About these data: all values are estimated by a machine-learned model of the named method and are neither calculated nor measured. Some random noise has been added.

The segregation energy (minimum dopant energy over interface sites minus its energy within the semiconductor) for Sb on the Si sublattice at the Si(111) face beneath a layer of Zn (remark: an idealized interface), according to ML-r2SCAN, is -0.99 eV.
ML-r2SCAN segregation energy per dopant atom for a single Bi atom replacing Si at the plane of contact between CaGe2 (CaSi2 type) and Si(111) (remark: an idealized interface): -1.1 eV.
Our ML-r2SCAN estimate of the segregation energy (final minus initial energy as the dopant leaves the semiconductor interior for the best interface site) for Sc at an interstitial site at the boundary between SiGe(001) and a film of amorphous Ti0.6Zn0.4O1.6 (remark: an idealized interface; a learned potential made the glass) is -5.0 eV.
For an interface between Ga (α-gallium) and Si(001) containing one B atom in an interstitial position (remark: an idealized interface), the best-site segregation energy (interface minus semiconductor interior) expected from ML-r2SCAN is -3.36 eV.
Estimated interface segregation energy for an extra Zn atom between lattice sites at the interface between IrO2 (rutile type) and Si(110) (remark: an idealized interface) (ML-r2SCAN): -1.2 eV.
The ML-r2SCAN segregation energy (minimum dopant energy over interface sites minus its energy within the semiconductor) for an extra Mo atom between lattice sites in the interfacial region of amorphous Dy2O3/SiGe(001) (remark: an idealized interface; a learned potential made the glass) is -0.5 eV.
